# Estimates from a network trained on simulations for materials that may not exist

Compound & Space group & Case & Theory & Migration energy barrier [eV] \\
\hline
Cs2PdH6 & Fm-3m & Cs migration by the interstitial mechanism, path: the easiest & ML-HSE06 on a learned potential's paths & 0.46 \\
Ca8Te7Se & F-43m & Se migration by the interstitial mechanism, path: the easiest & ML-r²SCAN+rVV10 on a learned potential's paths & 0.51 \\
ZnV$_{2}$O$_{6}$ & Ccce, no. 68 & vanadium vacancy migration, ion charge: 2, path: the easiest & ML-r²SCAN on a learned potential's paths & 1.73 \\
ZnTi$_{2}$O$_{2}$(PO$_{4}$)$_{2}$ & Fdd2, no. 43 & Ti vacancy migration, ion charge: 1, path: the easiest & ML-r²SCAN on a learned potential's paths & 2.19 \\
CeNbN$_{3}$ & P2$_{1}$/m, no. 11 & Nb diffusing interstitially, ion charge: 2, path: the easiest & ML-r²SCAN on a learned potential's paths & 1.36 \\
Ba$_{3}$Ir$_{2}$O$_{9}$ & R$\bar{3}$c, no. 167 & O vacancy migration, ion charge: -2, path: the easiest & ML-r²SCAN on a learned potential's paths & 0.98 \\
KFe$_{3}$Al$_{6}$Si$_{6}$O$_{21}$(BO$_{3}$)$_{3}$F & R3m, no. 160 & F vacancy migration, ion charge: -1, path: the easiest & ML-r²SCAN+U on a learned potential's paths & 4.95 \\
Ba$_{2}$ZnGe$_{2}$Se$_{7}$ & P$\bar{4}$2$_{1}$m, no. 113 & Ba vacancy migration, ion charge: 2, path: the easiest & ML-HSE06 on a learned potential's paths & 0.95 \\
Ca$_{4}$EuSe(BSe$_{3}$)$_{3}$ & Cm, no. 8 & Ca vacancy migration, ion charge: 2, path: the easiest & ML-r²SCAN on a learned potential's paths & 0.64 \\
pyrochlore Y$_{2}$Zr$_{2}$O$_{7}$ & - & Y vacancy migration, ion charge: 3, path: the easiest & ML-r²SCAN on a learned potential's paths & 2.41 \\
NbNiSe$_{5}$ & R$\bar{3}$m, no. 166 & Se vacancy migration, path: the easiest & ML-r²SCAN on a learned potential's paths & 1.02 \\
RaMo(VO$_{4}$)$_{2}$ & P$\bar{1}$, no. 2 & Ra vacancy migration, ion charge: 2, path: the easiest & ML-r²SCAN+U on a learned potential's paths & 1.78 \\
InP2 & C2/c & P migration by the interstitial mechanism, path: the easiest & ML-r²SCAN on a learned potential's paths & 0.69 \\
Cd$_{4}$Se$_{3}$S & R3m, no. 160 & Cd vacancy migration, ion charge: 2, path: the easiest & ML-r²SCAN+rVV10 on a learned potential's paths & 0.81 \\
CuWNO$_{6}$ & P1, no. 1 & Cu vacancy migration, ion charge: 2, path: the easiest & ML-r²SCAN on a learned potential's paths & 1.04 \\
Tb$_{5}$O$_{4}$(SeO$_{3}$)$_{2}$I$_{3}$ & C2/m, no. 12 & I vacancy migration, ion charge: -1, path: the easiest & ML-r²SCAN on a learned potential's paths & 0.98 \\
ErBi$_{7}$F$_{24}$ & P$\bar{1}$, no. 2 & F diffusing interstitially, ion charge: -1, path: the easiest & ML-r²SCAN on a learned potential's paths & 0.54 \\
TiP$_{2}$TeSe$_{5}$ & Cc, no. 9 & Se diffusing interstitially, path: the easiest & ML-r²SCAN+rVV10 on a learned potential's paths & 0.48 \\
Hf2InN & P63/mmc & N migration by the vacancy mechanism, path: the easiest & ML-r²SCAN on a learned potential's paths & 3.30 \\
ZrSi & Cmcm & Si migration by the interstitial mechanism, path: the easiest & ML-r²SCAN on a learned potential's paths & 1.19 \\
NiSnO$_{3}$ & R$\bar{3}$, no. 148 & Ni diffusing interstitially, ion charge: 2, path: the easiest & ML-r²SCAN+U on a learned potential's paths & 2.28 \\
BeSe$_{2}$ & C2/c, no. 15 & Be diffusing interstitially, ion charge: 2, path: the easiest & ML-HSE06 on a learned potential's paths & 0.46 \\
Cu$_{2}$MoO$_{4}$ & I$\bar{4}$, no. 82 & O diffusing interstitially, ion charge: -2, path: the easiest & ML-r²SCAN on a learned potential's paths & 0.60 \\
As$_{2}$Te$_{3}$ & R$\bar{3}$m, no. 166 & Te vacancy migration, ion charge: -2, path: the easiest & ML-r²SCAN+rVV10 on a learned potential's paths & 0.72 \\
Y2GaSi2 & Immm & Si migration by the interstitial mechanism, path: the easiest & ML-r²SCAN on a learned potential's paths & 0.75 \\
Li8TlPb2BiO12 & C2 & Li migration by the vacancy mechanism, charge: 2, path: the easiest & ML-HSE06 on a learned potential's paths & 0.56 \\
Cs2Li3GaS4 & Ibam & S migration by the interstitial mechanism, path: the easiest & ML-r²SCAN+rVV10 on a learned potential's paths & 0.56 \\
Ba$_{2}$TiO$_{4}$ & I4/mmm, no. 139 & O vacancy migration, ion charge: -2, path: the easiest & ML-r²SCAN on a learned potential's paths & 0.66 \\
Hf$_{3}$GaC$_{2}$ & P6$_{3}$/mmc, no. 194 & Hf diffusing interstitially, path: the easiest & ML-r²SCAN on a learned potential's paths & 1.50 \\
MgCl$_{2}$ & R$\bar{3}$m, no. 166 & Mg diffusing interstitially, ion charge: 2, path: the easiest & ML-HSE06 on a learned potential's paths & 0.92 \\
CaTbAgS$_{3}$ & Cmcm, no. 63 & Ag diffusing interstitially, ion charge: 1, path: the easiest & ML-HSE06 on a learned potential's paths & 0.34 \\
AgMg$_{2}$AlSe$_{4}$ & I$\bar{4}$2m, no. 121 & Ag diffusing interstitially, ion charge: 1, path: the easiest & ML-HSE06 on a learned potential's paths & 0.19 \\